Q: What does ML-r²SCAN give for paired Cu-on-In and In-on-Cu antisites in tetragonal copper indium telluride (P-4m2) (charge: 0)?
A: The total energy change on exchanging the positions of two nearby atoms is 0.67 eV.